ML-HSE06 hybrid DFT predicts that SrAl2O4 (strontium monoaluminate) (Cc) has a predicted energy band gap of 5.84 eV. ML-r2SCAN+rVV10 predicts that the rhombohedral Ba3As2O8(01-12)/orthorhombic ZnSiN2(010) interface (remark: this method failed a lab check) has a work of separation W_sep of 1.28 J m-2. ML-r2SCAN meta-GGA gives Ta3Hf2Si4 (P21/c) an ωp of 3.41 eV. ML-r2SCAN meta-GGA gives GaInMnS4 (I-4m2) (at 300 K) a κ_lat without phonon-isotope scattering of 8.9 W/(m·K). ML-r2SCAN+rVV10 gives In and Na on each other's sites in NaIn5Se8 (F-43m) (charge: 0) an antisite pair formation energy (nearby sites) of 0.12 eV. ML-r2SCAN meta-GGA gives V3Ti2Zr3Si7 (I4/m) an ωp of 2.11 eV. ML-HSE06 + spin-orbit coupling gives the GaP0.375As0.625/Al0.75In0.25As heterojunction on Ge(110) (remark: this method failed a lab check) a conduction-band offset (In0.25Al0.75As minus GaAs0.625P0.375) of -0.05 eV. ML-DD-r2SCANH with spin-orbit coupling predicts that Pd3Ca2Rb6I2Cl14 (P1) has a predicted energy band gap of 3.92 eV. ML-HSE06 hybrid DFT gives glassy Al15As7Sb17Te61 (remark: a learned potential made the glass) a predicted bandgap without tail states of 1.48 eV. ML-r2SCAN and r2SCAN+rVV10 gives Ca2Ba3Cl10 (P63) an εs of 8.6. ML-r2SCAN meta-GGA predicts that CuCrZrS4 (Cc) has a predicted energy band gap of 0.66 eV. ML-r2SCAN+rVV10 gives TlRbCsBr3 (P21/m) a predicted energy band gap of 3.68 eV.